Within ML-r²SCAN+rVV10, C7H6CuN5 (P21/c) is found to have a Poisson ratio (ν) of 0.333. Pb2LaV3O9 (C2/m) was studied in ML-r²SCAN+U, where its Poisson ratio (ν) equals 0.285. Sc8Al12CoSi8Au2 (P3) was studied in ML-r²SCAN, where its Poisson ratio (ν) equals 0.238. CaTi4ZnCu2Au4 (P4/mmm) was studied in ML-r²SCAN, where its Poisson ratio (ν) equals 0.330. Within ML-r²SCAN, Sc2Cu3Ge (P63/mmc) is found to have a Poisson ratio (ν) of 0.259. CaTi7Zn7Pt3 (Pm-3m) was studied in ML-r²SCAN, where its Poisson ratio (ν) equals 0.298. Gd3Sn7 (Cmmm) was studied in ML-r²SCAN, where its Poisson ratio (ν) equals 0.273. ZrAl6Zn2CrC4 (Cm) was studied in ML-r²SCAN, where its Poisson ratio (ν) equals 0.230. Zr3Ce (Pm-3m) was studied in ML-r²SCAN, where its Poisson ratio (ν) equals 0.298. Nb5Zn4 (P63/mcm) was studied in ML-r²SCAN, where its Poisson ratio (ν) equals 0.300. BiSn3Te4 (R-3m) was studied in ML-r²SCAN+rVV10, where its Poisson ratio (ν) equals 0.350. Within ML-r²SCAN, LaMg8SiNi6 (C2/m) is found to have a Poisson ratio (ν) of 0.292. LaGaSn2 (P6/mmm) was studied in ML-r²SCAN+rVV10, where its Poisson ratio (ν) equals 0.261. Li4Al3Ge3O12Cl (P-43n) was studied in ML-r²SCAN, where its Poisson ratio (ν) equals 0.266. Within ML-r²SCAN, LiH3Ru2O6 (C2/m) is found to have a Poisson ratio (ν) of 0.272. Sr3Hf13Ag9Ir3 (Pbam) was studied in ML-r²SCAN, where its Poisson ratio (ν) equals 0.309.